Al₄In₂CO (#164); ML-DFT-r2SCAN; plasma frequency 5.85 eV
Li₄InSn₃ (#99); ML-DFT-r2SCAN; plasma frequency 6.18 eV
RhC₆ (#65); ML-DFT-r2SCAN; ħω_p (r²SCAN) 5.39 eV
Y7Mg5Ni9O29 (Pnma); ML-r2SCAN+U; plasma frequency 1.05 eV
Mn₄Bi₃P₃ (#38); ML-DFT-r2SCAN; plasma frequency 3.06 eV
KBa3Pt8 (P6/mmm); ML-DFT-r2SCAN; plasma frequency 3.08 eV
Y₅CoSb₂ (#55); ML-DFT-r2SCAN; plasma frequency 1.48 eV
LaNb₂Cu₂AsP₃ (#129); ML-DFT-r2SCAN; plasma frequency 3.52 eV
Ba₅MgZnSn₃ (#74); ML-DFT-r2SCAN; plasma frequency 1.20 eV
SrAg₂Au₁₀ (#69); ML-DFT-r2SCAN; plasma frequency 5.23 eV
Ti₃MgN (#12); ML-DFT-r2SCAN; plasma frequency 2.16 eV
ZnRh6SiAs3 (P-3c1); ML-DFT-r2SCAN; plasma frequency 3.17 eV